Surrogate-model predictions

1. beta-N4Si3, P–Sn complex (P_Si–Sn_Si): ML-estimated HSE pair binding energy for P_Si^-1 + Sn_Si^-2 ⇌ (P_Si-Sn_Si)^-3 (positive if bound) -0.05 eV
2. ferroelectric orthorhombic HfO2, As–Mg complex (As_O–Mg_Hf): ML-estimated HSE pair binding energy for As_O^-1 + Mg_Hf^-2 ⇌ (As_O-Mg_Hf)^-3 (positive if bound) -0.22 eV
3. Ge, Sb–Li complex (Sb_Ge–Li_i): ML-predicted HSE pair binding energy for p-type limit, E_F = E_v (positive if bound) -0.3 eV
4. Si, Ag–K complex (Ag_Si–K_Si): estimated HSE pair binding energy for neutral defects (positive if bound) 2.49 eV